# Approximate values from a learned model for possibly hypothetical materials (not calculations)

When bilayer Nb3SeBr7 is calculated with ML-r2SCAN+rVV10 (remark: this method failed a lab check), the reversible work of separation per unit interface area is 0.249 J/m².

When Te$_{0.52}$Al$_{0.48}$O$_{1.76}$ glass is calculated with ML-r2SCAN+rVV10 (remark: a learned potential made the glass), the volumetric mass density is 4.58 g/cm^3.

When Ca$_{5}$Au$_{6}$Zn (#29) is calculated with ML-r²SCAN, the predicted bandgap is 0.00 eV.

When amorphous Si96Ca4 oxynitride with 50% N is calculated with ML-r2SCAN+rVV10 (remark: a learned potential made the glass), the energy of formation ΔE$_{f}$ is -1.92 eV/atom.

We ran ML-r²SCAN on Ti$_{15}$LaO$_{24}$ (#1) and found that its predicted bandgap is 0.00 eV.

When the I impurity in Ag at T = 650 K is calculated with ML-r²SCAN, the free energy of solute segregation to grain boundaries is -0.62 eV.

When ordered ScIn$_{0.5}$Ga$_{0.5}$ (#123) is calculated with ML-r²SCAN, the heat of formation is -0.59 eV/atom.

We ran ML-r²SCAN on AgGe$_{4}$Hg (#216) and found that its shear elastic modulus is 20.3 GPa.